| Compound | Space group | System | Functional | Remark | Result |
|---|---|---|---|---|---|
| YxBi1−xGaO3 (x = 0.5)/CaZrxTi1−xO3 (x = 0.75) heterostructure, strained to SrTiO3 (001) | - | - | an ML model of a dielectric-dependent hybrid + SOC | this method failed a lab check | valence band step from CaZr0.75Ti0.25O3 to Y0.5Bi0.5GaO3 1.24 eV |
| V2AlTaMgS10 | P1, triclinic | - | ML-r²SCAN | without LO-TO splitting | highest optical phonon frequency at Γ 513 cm⁻¹ |
| ordered Cd0.75Zn0.25Se | P-43m, cubic | cadmium-site praseodymium | ML-r2SCAN+rVV10 with HSE06 band edges | further charges may be stable; 4f levels left out | (0/+) thermodynamic transition level above the valence band edge 1.69 eV |
| potassium thallium scandium chloride K2TlScCl6 | R3, rhombohedral | - | ML-r2SCAN+rVV10 | - | electron effective mass m* 5.3 m_0 |
| silver manganese aluminum selenide AgMn2AlSe4 | I-42m, tetragonal | - | ML-r2SCAN+rVV10 and HSE06 | - | static k value 7.8 |
| Pb3SnSe4 | P4/mmm | (110) surface | ML-BEEF-vdW, on RPBE's structures | - | E_ads(O) from BEEF-vdW 1.64 eV |
| tungsten carbide W9C | Pmn21, orthorhombic | (120) surface | ML-r2SCAN+rVV10 | - | E_vac − E_F 4.62 eV |
| amorphous ZrO2–crystalline AlN interface | - | - | ML-r²SCAN | a learned potential made the glass | work of adhesion W_ad for rigid separation 3.13 J/m^2 |
| amorphous Sb44Al35B21 oxide | - | - | ML-r2SCAN+rVV10 | a learned potential made the glass | Young's modulus E 88 GPa |
| cesium cobalt oxide Cs2Co2O5 | Cmce, orthorhombic | - | ML-r²SCAN | - | r2SCAN-calculated ε_inf 4.12 |
| amorphous As34Ag5S61 | - | - | ML-r2SCAN with HSE06's shift | a learned potential made the glass; this method failed a lab check | predicted Tauc optical gap 1.87 eV |
| In0.3125Ga0.6875As0.125Sb0.875/InAs1−xPx (x = 0.375) heterostructure, strained to AlAs0.25Sb0.75 (001) | - | - | ML-HSE06 + SOC | this method failed a lab check | valence band step from InAs0.625P0.375 to In0.3125Ga0.6875As0.125Sb0.875 0.81 eV |
| Mg3In | Pmm2 | (001) surface | ML-r²SCAN | - | γ_surf 0.63 J/m^2 |
| Ge7Bi2AuSe9 | C2 | - | ML-r²SCAN | - | bulk modulus B 27.8 GPa |
| Rb3AsSe2S2 | Fmm2, orthorhombic | - | ML-r²SCAN | without LO-TO splitting | highest optical phonon frequency at Γ 377 cm⁻¹ |
| Al2Cr2Co10Si5 | P321 | - | ML-r²SCAN | - | intraband plasma frequency 2.38 eV |
| europium molybdenum oxide Eu2MoO6 | Pbcn, orthorhombic | - | ML-r²SCAN | - | predicted energy gap 0.31 eV |
| film of orthorhombic Ag3Sn(100) on tetragonal TaP(101) | - | - | ML-r2SCAN+rVV10 | this method failed a lab check | work of separation per unit area 2.03 J/m^2 |
| CsYb(NH2)4 | P4/n | (001) surface, from the bulk band edges | ML-HSE | - | VBM depth below vacuum 4.84 eV |
| MoSc22YSe24S24 | P1, triclinic | - | ML-r²SCAN | without LO-TO splitting | highest optical phonon frequency at Γ 363 cm⁻¹ |
| BaCPbO5 | C2/c | - | ML-r²SCAN | - | m_h* 2.66 m_0 |
| intermetallic VPd15Sn4 | P4/mmm, tetragonal | - | ML-GGA-PBEsol | - | modulus of elasticity in shear 70 GPa |
| amorphous 85.7HfO2–12Y2O3–2.3Al2O3 (mol%) | - | - | ML-r2SCAN+rVV10 | a learned potential made the glass | mass per unit volume 8.45 g/cm3 |
| intermetallic Ca2Sc5Ga9 | C2/m, monoclinic | (60-1) surface | ML-r²SCAN | - | E_vac − E_F 3.58 eV |
| SrRhF5 | P212121 | - | ML-r²SCAN | without LO-TO splitting | highest optical phonon frequency at Γ 599 cm⁻¹ |
| TiSnO4 | I41md | interstitial H, in the growth that favours it most | ML-r2SCAN with HSE06 band edges | further charges may be stable | formation energy for E_F in the middle of the band gap -0.30 eV |
| Ca2MgSi3O9 | P-1, triclinic | - | ML-r²SCAN | - | predicted energy gap 5.58 eV |
| IrAg8Ga9Al4La | P1, triclinic | - | ML-r²SCAN | - | intraband plasma frequency 4.04 eV |
| KSb4I13 | I4/m, tetragonal | - | ML-r2SCAN+rVV10 | - | electron effective mass m* 0.70 m_0 |
| strontium iridium oxide Sr2IrO3 | Immm, orthorhombic | (001) surface | ML-r²SCAN | - | E_vac − E_F 1.84 eV |
| PdSHF | P-3m1, trigonal | - | ML-r2SCAN+rVV10, without spin-orbit coupling, over all directions | - | electron effective mass m* 0.53 m_0 |
| AlCdPb12O20 | P42nm | - | ML-r2SCAN, quasi-harmonic to first order | - | mean linear thermal expansion coefficient at 300 K from r2SCAN 7.0 ×10⁻⁶ K⁻¹ |